According to ML-r2SCAN shifted to the HSE06 gap, LuYO3 [No. 167] has a birefringence at 589 nm of 0.080. According to ML-r2SCAN+U, TiLi6Na2Si3O18 [No. 11] has a birefringence at 589 nm of 0.092. At the ML-r2SCAN shifted to the HSE06 gap level, La3FeWO6Se3 [P63/m] shows a birefringence at 589 nm of 0.69. According to ML-r2SCAN+U shifted to the HSE06 gap, NiNa6F12 [No. 2] has a birefringence at 589 nm of 0.150. At the ML-r2SCAN+rVV10 shifted to the HSE06 gap level, ZnBF5 [No. 9] shows a birefringence at 589 nm of 0.0182. According to ML-r2SCAN+U shifted to the HSE06 gap, Tl8Mn3Mg9Si12O48 [No. 1] has a birefringence at 589 nm of 0.065. According to ML-r2SCAN+U shifted to the HSE06 gap, V8La3NO24 [No. 2] has a birefringence at 589 nm of 0.131. At the ML-r2SCAN+rVV10 shifted to the HSE06 gap level, Li3PaSe4 [P-3c1] shows a birefringence at 589 nm of 0.198. At the ML-r2SCAN+rVV10 shifted to the HSE06 gap level, Hf2Si9Ge3Te12S4 [No. 148] shows a birefringence at 589 nm of 0.61. At the ML-r2SCAN+rVV10 shifted to the HSE06 gap level, ScLuCaTe4 [No. 113] shows a birefringence at 589 nm of 0.31. According to ML-r2SCAN+U shifted to the HSE06 gap, VTa6Tl2Cl18 [No. 148] has a birefringence at 589 nm of 0.039. At the ML-r2SCAN+rVV10 shifted to the HSE06 gap level, B5H6N2 [No. 19] shows a birefringence at 589 nm of 0.087. At the ML-r2SCAN+U shifted to the HSE06 gap level, MnGeS3O12 [No. 161] shows a birefringence at 589 nm of 0.0057. According to ML-r2SCAN shifted to the HSE06 gap, PdZnK4S4 [No. 49] has a birefringence at 589 nm of 0.46. According to ML-r2SCAN shifted to the HSE06 gap, CoSr2N2I [No. 11] has a birefringence at 589 nm of 0.72. At the ML-r2SCAN+rVV10 shifted to the HSE06 gap level, Si10H6Br4IF2N2 [No. 2] shows a birefringence at 589 nm of 0.26.